1. CaHfTiSnO6 [R3]: ML-r2SCAN meta-GGA mean sound speed 3.2 km/s
2. RhCu5 [P4/mmm]: ML-r2SCAN meta-GGA width of hyperbolic range 0.00 eV
3. holmium vanadium fluoride HoVF7 [I41/a]: ML-r2SCAN meta-GGA electron density of states mass 14 m_e
4. DyGa2P3 [P21/c]: ML-r²SCAN+rVV10 (remark: 4f moments left out) net moment 0.00 μB/atom
5. C10H9BrN4OS [P-1]: ML-HSE06 hybrid DFT predicted least direct gap 3.5 eV
6. Mg5Mn2Zn4Pt4O17 [C2/m], (201) surface, from the bulk band edges: ML-r2SCAN meta-GGA electron affinity 4.2 eV
7. Ba10Al3B2Pt5 [P-3m1]: ML-r²SCAN+rVV10 cohesive energy 4.4 eV/atom
8. calcium cadmium oxide CaCd2O3 [Cc]: ML-r2SCAN meta-GGA largest longitudinal g 192 mV m/N
9. Mo3Sr [Pm-3n]: ML-r2SCAN meta-GGA cohesive energy with spin-orbit coupling 4.4 eV/atom
10. Zr-Au-Ni compound ZrAu2Ni3 [P6/mmm]: ML-r2SCAN meta-GGA plasmonic quality −ε1/ε2 at 633 nm 0.3
11. La4Pt3 [R-3m]: ML-r2SCAN meta-GGA states at the Fermi level 0.67 per eV per atom
12. Sn2Mn2MgSr2Te7 [P1]: ML-r²SCAN+rVV10 net moment 0.00 μB/atom